Estimated by a model fitted to DFT

When a Si_O substitution paired with an Y_Ga substitution in β-Ga2O3 is calculated with ML-HSE06, the binding energy of the +1 complex is 0.25 eV.

When a nearest-neighbor pair of Zr in place of one Hf atom and Re on the Hf site in monoclinic HfO2 is calculated with surrogate HSE06 (remark: shallow levels aren't counted), the ε(+2/+1) referenced to the valence band edge is 2.56 eV.

When Ca occupying one Ga site directly beside C substituting for N in hexagonal GaN is calculated with ML-estimated HSE06, the binding energy (positive if they attract) (C_N(0) + Ca_Ga(0) → C_N–Ca_Ga(0)) is 0.76 eV.

When a nearest-neighbor pair of substitutional Sc on the Zn sublattice and B replacing a Zn atom in cubic ZnS is calculated with surrogate HSE06, the defect-pair binding energy for B_Zn(+1) + Sc_Zn(-1) → B_Zn–Sc_Zn(0) is 0.88 eV.

We ran surrogate HSE06 on a complex of a Mg atom occupying a La site and Y substituting for La in hexagonal La2O3 and found that its binding energy (positive if they attract) (Mg_La(-1) + Y_La(0) → Mg_La–Y_La(-1)) is 0.13 eV.

We ran ML-predicted HSE06 on the Mn-on-Al substitution directly beside substitutional Sc on the Al site in wurtzite AlN (remark: shallow levels aren't counted) and found that its (+2/+1) level measured from the valence band maximum is 0.65 eV.

We ran estimated HSE06 on a complex of titanium at a calcium site and interstitial copper in fluorite CaF2 and found that its binding energy of the complex formed via Ti_Ca(0) + Cu_i(-1) → Ti_Ca–Cu_i(-1) is 0.93 eV.

We ran ML-predicted r2SCAN on vacancy-assisted P on O sites (with V_O) in the +1 charge state in TiO2 (anatase) and found that its long-range migration barrier is 2.07 eV.

When the Lu_B-Ni_i complex in cubic BN is calculated with ML-predicted HSE06, the binding energy of the 0 complex is 0.81 eV.

We ran estimated HSE06 on the 1NN complex of Bi on the Si sublattice with interstitial Fe in diamond cubic Si (Fd-3m) and found that its binding energy (positive if they attract) (Bi_Si(+1) + Fe_i(+1) → Bi_Si–Fe_i(+2)) is -0.37 eV.

When a Zn atom occupying a Hf site beside W on the Hf site in HfZrO4 (Pc) (an ordered alloy) is calculated with ML-estimated HSE06 (remark: shallow levels aren't counted), the (-5/-6) level measured from the valence band maximum is 5.56 eV.

We ran estimated HSE06 on the Ti_Zn-Mn_i complex in InGaZnO4 (P2/m) (an ordered alloy) (remark: shallow levels aren't counted) and found that its location of ε(+5/+4) above the valence band edge is 0.71 eV.

When the nearest-neighbour pair of one Li atom in place of a host Si atom and an interstitial F atom in α-quartz SiO2 is calculated with estimated HSE06 (remark: shallow levels aren't counted), the -2/-3 level relative to the VBM is 4.84 eV.

When an interstitial Li atom and the O_C substitutional defect side by side in 4H-SiC is calculated with estimated HSE06 (remark: shallow levels aren't counted), the transition level below conduction band (0/-1) is 0.03 eV.

When Mg replacing a Ga atom beside Hf at a Ga site in zinc-blende GaP is calculated with ML-predicted HSE06, the binding energy of the neutral pair is 2.62 eV.

When C on interstitial sites in the +2 charge state in zinc-blende GaAs is calculated with surrogate r2SCAN, the rate-limiting migration barrier is 0.88 eV.